# Approximate values from a learned model for known or invented materials (not calculations)

[ML-DFT (r2SCAN)] amorphous Ni63Si32K5 oxide (remark: a learned potential made the glass): static relative permittivity = 8.2
[ML-DFT (r2SCAN)] amorphous Sn61Pb34Al5 oxide (remark: a learned potential made the glass): static relative permittivity = 16.5